| Crystal | Method | Remark | Formation energy [eV/atom] |
|---|---|---|---|
| amorphous Ni65Al17Ca14Ti4 oxide | ML-r2SCAN+rVV10 | a learned potential made the glass | -2.18 |
| amorphous Ga20In7Te73 | ML-r2SCAN+rVV10 | a learned potential made the glass | -0.16 |
| a-Ta<sub>44</sub>Ag<sub>14</sub>Se<sub>42</sub> | ML-r2SCAN+rVV10 | a learned potential made the glass | -0.39 |
| amorphous 63.3TiO<sub>2</sub>·26.6Al<sub>2</sub>O<sub>3</sub>·10.1ZrO<sub>2</sub> | ML-r2SCAN+rVV10 | a learned potential made the glass | -3.30 |
| amorphous Fe<sub>36</sub>Ni<sub>36</sub>Zr<sub>7</sub>B<sub>21</sub> alloy | ML-r2SCAN | a learned potential made the glass | -0.10 |
| a-W<sub>25</sub>Si<sub>28</sub>C<sub>47</sub> (2.835 g/cc) | ML-r2SCAN+rVV10 | a learned potential made the glass | 0.33 |
| a-C<sub>84</sub>H<sub>16</sub> (at.%, 3.125 g/cc) | ML-r2SCAN+rVV10 | a learned potential made the glass | 0.51 |
| amorphous W52Nb28La12Ti8 oxide | ML-r2SCAN+rVV10 | a learned potential made the glass | -2.61 |
| amorphous Ge40Si9Te38S13 | ML-r2SCAN+rVV10 | a learned potential made the glass | -0.02 |
| amorphous 65.9SiO<sub>2</sub>·11Al<sub>2</sub>O<sub>3</sub>·11Y<sub>2</sub>O<sub>3</sub>·12.2ZrO<sub>2</sub> | ML-r2SCAN+rVV10 | a learned potential made the glass | -3.23 |
| amorphous B71La24Fe5 oxide | ML-r2SCAN+rVV10 | a learned potential made the glass | -2.89 |
| amorphous 83.5In<sub>2</sub>O<sub>3</sub>·16.5HfO<sub>2</sub> | ML-r2SCAN+rVV10 | a learned potential made the glass | -1.99 |
| amorphous C57H20Si15O8 at 2.503 g/cm³ | ML-r2SCAN+rVV10 | a learned potential made the glass | -0.05 |
| a-Si<sub>0.65</sub>Ba<sub>0.25</sub>In<sub>0.1</sub>O<sub>1.322</sub>N<sub>0.252</sub> | ML-r2SCAN+rVV10 | a learned potential made the glass | -2.67 |
| amorphous Hf74Ta18Ti8 oxide | ML-r2SCAN+rVV10 | a learned potential made the glass | -3.56 |
| a-Si<sub>48</sub>N<sub>27</sub>H<sub>25</sub> (at.%, 2.741 g/cc) | ML-r2SCAN+rVV10 | a learned potential made the glass | -0.33 |
| a-Lu<sub>0.78</sub>Pb<sub>0.12</sub>Zr<sub>0.1</sub>O<sub>0.596</sub>N<sub>0.596</sub> | ML-r2SCAN+rVV10 | a learned potential made the glass | -2.48 |
| amorphous Mo<sub>48</sub>W<sub>36</sub>Al<sub>16</sub> alloy | ML-r2SCAN | a learned potential made the glass | 0.25 |
| amorphous 65.5Al<sub>2</sub>O<sub>3</sub>·11.5P<sub>2</sub>O<sub>5</sub>·23BaO | ML-r2SCAN+rVV10 | a learned potential made the glass | -3.15 |
| amorphous Zr56Nb34Hf10 oxide | ML-r2SCAN+rVV10 | a learned potential made the glass | -3.37 |
| amorphous Si96Al4 oxynitride with 65% N | ML-r2SCAN+rVV10 | a learned potential made the glass | -1.64 |
| amorphous Si79Ti13Ca8 oxide | ML-r2SCAN+rVV10 | a learned potential made the glass | -3.04 |
| amorphous Ge19Si23Ga23S35 | ML-r2SCAN+rVV10 | a learned potential made the glass | -0.27 |
| amorphous Ge48As28S24 | ML-r2SCAN+rVV10 | a learned potential made the glass | -0.01 |
| amorphous Ta51Si44Ir5 oxynitride with 27% N | ML-r2SCAN+rVV10 | a learned potential made the glass | -2.38 |
| amorphous Si78Ca22 at 2.416 g/cm³ | ML-r2SCAN+rVV10 | a learned potential made the glass | -0.04 |
| amorphous Fe58Co31B11 | ML-r2SCAN | a learned potential made the glass | 0.05 |
| amorphous 58TiO<sub>2</sub>·24ZrO<sub>2</sub>·18SiO<sub>2</sub> | ML-r2SCAN+rVV10 | a learned potential made the glass | -3.31 |
| amorphous Ti68Ba32 oxide | ML-r2SCAN+rVV10 | a learned potential made the glass | -3.38 |
| amorphous Si65Zr25Ti10 | ML-r2SCAN | a learned potential made the glass | -0.36 |
| amorphous Zr40Ir22Ni16Ta22 | ML-r2SCAN | a learned potential made the glass | -0.38 |
| amorphous Fe<sub>66</sub>Ti<sub>10</sub>B<sub>24</sub> alloy | ML-r2SCAN | a learned potential made the glass | -0.05 |